Estimates, from a fitted model

Columns: ML-estimated modulus of elasticity [GPa]; ML-estimated Debye temperature [K]; ML-estimated bulk modulus B [GPa]; ML-estimated average volume per atom [Å³]
Y2Al2SrO7 264, 660, 176, 11.27
Nb10.97Co2.03 159, 310, 189, 16.91
Ni0.35Cu0.65 161, 380, 156, 11.38
Ti0.17Ta0.79V0.04C0.95N0.05 509, 620, 322, 10.84